{"formula": "orthorhombic ordered Ba1.5Sr0.5MgB2S6", "sg": "Pnma", "xc": "ML-DFT-r2SCAN", "mean lattice thermal conductivity with one isotope of each element at 300 K by the Boltzmann equation in r2SCAN [W/(m K)]": 0.78}
{"formula": "tetragonal SrCa26(O2)27", "sg": "I4/mmm", "case": "temperature: 300", "xc": "ML-DFT-r2SCAN", "mean lattice thermal conductivity with one isotope of each element at 300 K by the Boltzmann equation in r2SCAN [W/(m K)]": 4.6}
{"formula": "tetragonal CuMg2TaTe4", "sg": "I-42m", "case": "temp. 300 K", "xc": "ML-r2SCAN+rVV10", "isotopically pure lattice thermal conductivity [W/(m K)]": 2.89}
{"formula": "triclinic C9H15NO4", "sg": "P-1", "case": "temp. 300 K", "xc": "ML-DFT-r2SCAN", "isotopically pure lattice thermal conductivity [W/(m K)]": 1.53}
{"formula": "In7Hg10Te18PSe", "sg": "Pnnm", "case": "at 300 K", "xc": "ML-r2SCAN+rVV10", "isotopically pure lattice thermal conductivity [W/(m K)]": 0.38}
{"formula": "Ca2CeVO6", "sg": "Cmc21", "case": "at 300 K", "xc": "ML-DFT-r2SCAN", "isotopically pure lattice thermal conductivity [W/(m K)]": 2.51}
{"formula": "rhombohedral ordered Mg2Sn0.5Si0.5", "sg": "R-3m", "case": "temp. 300 K", "xc": "ML-DFT-r2SCAN", "isotopically pure lattice thermal conductivity [W/(m K)]": 5.9}
{"formula": "Ho2CdTe4", "sg": "Fd-3m", "xc": "ML-DFT-r2SCAN", "mean lattice thermal conductivity with one isotope of each element at 300 K by the Boltzmann equation in r2SCAN [W/(m K)]": 2.41}